Formula & Symmetry & Case & Method & Remark & Result \\
\hline
non-crystalline Hf–Ti–O (28 at.% Hf, 5.3 at.% Ti and 66.7 at.% O) & - & - & ML-r2SCAN+rVV10 & a learned potential made the glass & material density 8.7 g/cm³ \\
non-crystalline Ta–La–Al–O (15 at.% Ta, 13.3 at.% La, 5.8 at.% Al and 66 at.% O) & - & - & ML-r2SCAN+rVV10 & a learned potential made the glass & modulus of elasticity 91 GPa \\
orthorhombic Ga$_{2}$Hg$_{3}$Li$_{2}$Mg$_{2}$Rb$_{2}$Se$_{10}$ & Cmme & - & ML-r2SCAN+rVV10 & - & hole effective mass m$_{p}$* 1.4 m_0 \\
In2AsP & I-42d & Tb on In's site, in the growth that favours it most & ML-r2SCAN+rVV10 with HSE06 band edges & further charges may be stable & ΔH$_{f}$ (E$_{F}$ = E$_{VBM}$ + E$_{g}$/2) 1.8 eV \\
orthorhombic Ca$_{4}$In$_{12}$PtTi$_{3}$ & Fmm2 & - & ML-r2SCAN & - & bulk modulus B$_{0}$ 61 GPa \\
monoclinic BiLi$_{7}$Se$_{2}$ & C2/m & - & ML-r2SCAN & - & predicted band gap 1.4 eV \\
non-crystalline ZrNiN (atomic ratio Zr:Ni:N = 59:8:33) & - & - & ML-r2SCAN & a learned potential made the glass; the modulus is about 15% above a fully relaxed glass's & modulus of elasticity 151 GPa \\
cubic ZrB$_{12}$ (111) deposited on orthorhombic BaCu$_{2}$Se$_{2}$ (100) & - & - & ML-r2SCAN+rVV10 & this method failed a lab check & ideal work of separation 2.2 J/m² \\